ML-DFT-r2SCAN predicts that a (100)-oriented surface of ordered ZnTe<sub>0.2</sub>Se<sub>0.8</sub> (space group No. 119) has an ionization energy of 5.77 eV. ML-DFT-r2SCAN gives the (001) surface of Sr3WO5Cl2 (space group Cmcm) an ionization energy of 6.59 eV. ML-DFT-r2SCAN predicts that a (110)-oriented surface of Tl<sub>2</sub>SnO<sub>3</sub> (space group No. 15) has an ionization energy of 5.00 eV. ML-r2SCAN+U+rVV10 gives the (011) surface of NiZrSnO6 (space group P212121) an ionization energy of 7.04 eV. ML-r2SCAN+rVV10 gives a (100)-oriented surface of Na<sub>2</sub>Zn<sub>2</sub>SiS<sub>5</sub> (space group No. 4) an ionization energy of 5.79 eV. ML-r2SCAN+rVV10 gives a (01-18)-oriented surface of YInS<sub>2</sub> (space group No. 166) an ionization energy of 4.55 eV. ML-r2SCAN+rVV10 gives the (100) surface of CuZrSbO5 (space group P21/c) an ionization energy of 5.16 eV. ML-DFT-r2SCAN predicts that a (010)-oriented surface of PtTi<sub>2</sub>O<sub>6</sub> (space group No. 60) has an ionization energy of 7.17 eV. ML-r2SCAN+U gives the (112) surface of C9H6INO (space group P21/c) an ionization energy of 5.63 eV. ML-DFT-r2SCAN gives a (11-20)-oriented surface of La<sub>3</sub>NiGaS<sub>7</sub> (space group No. 173) an ionization energy of 4.21 eV. ML-DFT-r2SCAN gives the (131) surface of Al2ZrO5 (space group Cmcm) an ionization energy of 6.74 eV. ML-DFT-r2SCAN predicts that a (01-12)-oriented surface of Ba<sub>2</sub>GaSbO<sub>6</sub> (space group No. 148) has an ionization energy of 4.63 eV. ML-DFT-r2SCAN gives the (101) surface of K2Li2SiO4 (space group P-1) an ionization energy of 3.87 eV. ML-r2SCAN+rVV10 predicts that a (315)-oriented surface of Ba<sub>4</sub>Tl<sub>2</sub>Sb<sub>2</sub>Te<sub>2</sub>S<sub>7</sub> (space group No. 22) has an ionization energy of 4.45 eV. ML-DFT-r2SCAN gives a (10-14)-oriented surface of Ra<sub>2</sub>CuO<sub>2</sub>Cl (space group No. 166) an ionization energy of 3.27 eV. ML-DFT-r2SCAN predicts that a (001)-oriented surface of K<sub>3</sub>ZrSeBrF<sub>4</sub> (space group No. 22) has an ionization energy of 5.60 eV.